ML-r²SCAN predicts that tetragonal GaSeI(100) surface (space group I41/a) has an ionization potential of 6.47 eV. ML-r²SCAN predicts that monoclinic YSbO4(110) surface (space group C2/c) has an ionization potential of 6.01 eV. ML-r2SCAN+rVV10 predicts that tetragonal Cd3PbCl8(114) surface (space group P-4m2) has an ionization potential of 7.42 eV. ML-r²SCAN predicts that cubic Na4SrC3N6(321) surface (space group Im-3m) has an ionization potential of 3.66 eV.